crystal, symmetry, system, method, remark, result
AgCaIn7Mg, "P6_3/mmc, No. 194", "neutral indium-site vacancy (V_In), In-rich", ML-r2SCAN, -, E_form 0.18 eV
Al5Ru6Ta, "Cmmm, No. 65", -, ML-r2SCAN, -, B0 233 GPa
Nb2Pt3S8, Pbam, -, ML-r2SCAN, -, static dielectric constant κ 13.2
Bi2MoO17PdSb3Ti, "P312, No. 149", -, ML-r²SCAN+rVV10, -, B0 151 GPa
interface of β-Al1.5In0.25Ga0.25O3 with β-AlGaO3 grown on β-Ga2O3(−201), -, -, an ML model of a dielectric-dependent hybrid+SOC, this method failed a lab check, ΔEv (β-Al1.5In0.25Ga0.25O3 relative to β-AlGaO3) 0.01 eV
AgSr5, "P-6m2, No. 187", (10-10) face, ML-RPBE, -, chlorine adsorption energy calculated with the RPBE functional -2.94 eV
TaSe2/1L-GaS junction, -, -, ML-r²SCAN+rVV10, -, energy per unit area to separate the interface into unrelaxed slabs 0.25 J m⁻²
FLi3Te, "Pm-3m, No. 221", -, ML-r²SCAN+rVV10, -, ΔHf -1.95 eV per atom